{"compound": "orthorhombic KFeNi₂I₄Br₄", "space_group": "Pnna, no. 52", "method": "ML-r²SCAN+U+rVV10", "predicted band gap [eV]": 1.16}
{"compound": "KTl3Mo2O8", "space_group": "P63mc", "method": "ML-HSE06", "electronic permittivity": 3.67}
{"compound": "monoclinic BaCdRhO₃", "space_group": "C2/m, no. 12", "method": "ML-r2SCAN", "remark": "without LO-TO splitting", "highest zone-center phonon [cm-1]": 614}
{"compound": "hexagonal zinc", "space_group": "P6₃/mmc, no. 194", "system": "dilute Se dopant", "method": "ML-r2SCAN", "heat of solution from its element [eV]": 0.68}
{"compound": "cubic Sr₃Ca₃CoSi", "space_group": "Pm3̄, no. 200", "method": "ML-r²SCAN, from the Fermi surface", "mean plasma frequency [eV]": 1.57}
{"compound": "nickel antimonide (101̄1) on Cu₂CdSiS₄(010)", "method": "ML-r²SCAN+rVV10 with HSE06 band edges", "remark": "this method failed a lab check", "electron barrier [eV]": 1.06}
{"compound": "SrTi3N4", "space_group": "Pm-3m", "method": "ML-PBEsol", "shear modulus [GPa]": 142}
{"compound": "tetragonal Na₄USe₅", "space_group": "P4̄2m, no. 111", "method": "ML-r²SCAN+rVV10", "electron effective mass [m_e]": 14.2}
{"compound": "rhombohedral YNiCu₂Ga₄", "space_group": "R3̄m, no. 166", "method": "ML-r2SCAN", "predicted band gap [eV]": 0.00}
{"compound": "amorphous As52Ge9Si39", "method": "ML-r²SCAN+rVV10", "remark": "a learned potential made the glass", "density [g/cm³]": 4.12}
{"compound": "HfTi2Sb", "space_group": "Cmcm", "method": "ML-r2SCAN", "formation energy [eV/atom]": -0.48}
{"compound": "LiSc4Ni3", "space_group": "I4/mmm", "system": "(111) surface", "method": "ML-r2SCAN", "adsorption energy of O by r2SCAN [eV]": -3.27}